A fitted model's guesses for real and hypothetical materials.

ML-r2SCAN with HSE06 band edges run on cadmium selenide (000-1) with an YGa overlayer (remark: this method failed a lab check) finished: electron barrier = -0.19 eV